Estimates, from a fitted model

Columns: ML-estimated highest phonon frequency [wavenumbers]; ML-estimated polycrystalline Young's modulus [GPa]; ML-estimated shear modulus G [GPa]
Fd-3m Ag2Mn3FeO8 is 664 120 43.9
Fe₄C₃ is 782 250 95
EuTi₂S₅ is 413 80 32.5
Mg₂As₁.₇P₀.₃O₇ is 1096 140 54
YbSi₆ is 473 130 55
PdMgO₂ is 630 200 80
PrFe₃(BO₃)₄ is 1298 150 57
RbPb₂F₅ is 375 40 15.8
C2/m Sc₂Ge₂S₇ is 468 60 22.7
Li₂ReF₆ is 671 68 27.3
Tl3PS3 is 468 17 6.3
Zr₃S₄Cl is 368 90 37.9
Fm3̄m Ba₂AgIO₆ is 693 80 31.5
CIO is 1906 16 6.6
Mg₂As₀.₉P₁.₁O₇ is 1212 150 60
PRhO₄ is 1096 150 60